Machine-learning estimates, not calculations

According to surrogate r2SCAN+rVV10, a body-centered cubic W (110)/rhombohedral SmSI (0001) stack (remark: this method failed a lab check: work of separation) has an interfacial work of separation of 0.51 J m⁻².
At the surrogate r2SCAN+rVV10 level, a monoclinic ScAl3N4 (010) [wurtzite (11-20)]/orthorhombic K2SO4 (100) stack shows an interfacial work of separation of 0.82 J m⁻².